Neural-network predictions (not simulated directly).

ML-r2SCAN run on GaTe [R3m, #160], (01-15) face finished: E_surf = 0.42 J m-2
ML-r²SCAN with HSE06 band edges run on LaGe/AlGaAs2(001) interface (remark: this method failed a lab check) finished: n-type barrier height = 0.57 eV
ML-r²SCAN with HSE06 band edges run on MgB2/CdS(0001) interface (remark: this method failed a lab check) finished: n-type barrier height = -0.21 eV
an ML model of a learned potential run on Se-Te-As-Ga glass (21 at.% Te, 11 at.% As and 11 at.% Ga, balance Se) finished: mass per unit volume = 4.73 g/cm³
ML-r²SCAN+rVV10 run on Sb-Te glass (39 at.% Te, balance Sb) (remark: a learned potential made the glass) finished: formation energy per atom (E_form) = 0.06 eV per atom
ML-r2SCAN run on Ti7FeNiB5 [I4/m] finished: predicted energy gap = 0.00 eV
ML-r²SCAN+rVV10 run on NH3BH3 [C222] finished: E_form = -0.28 eV per atom
ML-r2SCAN run on amorphous Al70Sc30 oxide (remark: a learned potential made the glass) finished: static dielectric constant = 11.7
ML-r2SCAN run on Ge6SiO2 [P-31m, #162], (10-11) face finished: E_surf = 0.98 J m-2
ML-r²SCAN with hybrid band edges run on film of Zr0.6Mg0.4O1.6 on GaN (remark: a learned potential made the glass; this method failed a lab check) finished: electron tunneling barrier = 1.54 eV
ML-r2SCAN run on Mn in Co at 850 K finished: grain boundary segregation free energy = -0.25 eV
ML-r2SCAN run on ScZr3In4 [P4/mmm] finished: predicted energy gap = 0.00 eV
ML-r²SCAN+rVV10 run on Pca2_1 HfO2(110) deposited on P-3m1 CaMg2As2(0001) (remark: this method failed a lab check) finished: ideal work of separation = 1.53 J m-2
ML-HSE06 run on Au2Ge2O7 [Iba2] (remark: without LO-TO splitting) finished: highest-frequency Γ mode without LO–TO splitting = 888 cm-1
ML-HSE06 run on ordered Ga0.25Sc0.75N [Pmn2_1, #31], N self-interstitial (remark: further charges may be stable) finished: (+1/0) defect level above the top of the valence band = 1.02 eV
ML-r2SCAN run on Li4P4O4H [Cm, #8] finished: predicted energy gap = 1.12 eV
ML-HSE06 run on GaRh3O6 [R-3, #148] finished: static dielectric constant ε0 = 11.8
ML-r2SCAN run on AcPaS4 [P4/mmm, #123], T/K = 300 finished: κL (isotopically pure) = 4.8 W/(m K)
ML-r²SCAN with HSE06 band edges run on BaF2 [Fm-3m, #225], La on the Ba site, at the defect's most favorable μ limit (remark: further charges may be stable) finished: formation energy ΔEf with the Fermi level at the center of the bandgap = -2.67 eV
ML-HSE06 run on Ge2C [Pna2_1, #33] finished: predicted energy gap = 0.90 eV
ML-PBEsol run on Fr4LaSiBr3 [P-3m1, #164] finished: ρ(300 K) = 104 μΩ·cm
ML-r²SCAN+rVV10 run on amorphous Bi51Zr31Cu18 oxide (remark: a learned potential made the glass) finished: formation energy per atom (E_form) = -2.12 eV per atom
ML-HSE06 run on ordered CaMgGe0.5Si0.5 [P4mm, #99], Ho on the Mg site (remark: further charges may be stable; 4f levels left out) finished: (0/-1) defect level above the top of the valence band = 0.58 eV
ML-r2SCAN run on CaAu4Si [Cmcm] finished: plasma energy ħω_p = 4.82 eV